B7 Hf3 Li1 Nb1 Sn3 (No. 63) by ML-r²SCAN => formation energy per atom -0.67 eV atom⁻¹
ordered CaMg₀.₂₅Zn₀.₇₅ (No. 166) by ML-r²SCAN => formation energy per atom -0.18 eV atom⁻¹